## Ta2PtP [Cmcm], neutral V_P center, P-rich
ML-DFT (r2SCAN) results
formation energy: 3.35 eV

## Tl (0001) on top of HfO2 (001) (baddeleyite type)
ML-r²SCAN+rVV10 with HSE06 band edges results
n-type Schottky barrier height: 1.36 eV

## Ni5Al6Se14 [C2/m]
ML-hybrid DFT (HSE06) results
predicted band gap: 1.34 eV

## Ba2Pd4CuFe3 [P-4m2]
ML-DFT (r2SCAN) results
B_0: 77 GPa

## BAs (001)/ErAu interface
ML-DFT (r2SCAN) results
interfacial energy: -0.04 J m-2

## ordered Cd0.25Zn0.75Se [P-43m], Li_Zn center, in the growth that favours it most
ML-r²SCAN with HSE06 band edges results
remark: further charges may be stable
midgap formation energy: 0.05 eV

## ScZr3S2NHF [R3m]
ML-DFT (r2SCAN) results
modulus of elasticity in shear: 70 GPa

## PtTe2 monolayer on a WSi2 (110) electrode
ML-r²SCAN+rVV10 results
work per unit area to rigidly separate the interface: 1.37 J m-2